compound  symmetry  system  method  result
Sr$_{11}$(CN$_2$)$_2$N$_6$  P4$_2$/mnm  -  ML-HSE06  high-frequency dielectric constant ε$_∞$ 4.81
GaSc3O6  Ia-3  (111) surface  ML-r²SCAN  E$_{vac}$ − E$_{VBM}$ 6.50 eV
Cu2Ca7O9  P-1  (302) surface, from the bulk band edges  ML-HSE06  E$_{vac}$ − E$_{VBM}$ 4.67 eV
KPaP$_2$  R$\bar{3}$m  -  ML-r²SCAN+rVV10  average electron effective mass 6.0 mₑ
Ti$_4$CN$_3$  I4/mmm  -  ML-r²SCAN  predicted VBM–CBM gap 0.00 eV
MgBa$_2$O$_3$  P1  (03$\bar{1}$) surface plane, from the bulk band edges  ML-HSE06  E$_{vac}$ − E$_{VBM}$ 4.28 eV
TaPd$_3$  Im$\bar{3}$m  -  ML-PBEsol with spin–orbit coupling  ρ(300 K) 22.6 μΩ-cm
RuBi$_4$I$_2$  I4/m  -  ML-HSE06  high-frequency dielectric constant ε$_∞$ 10.6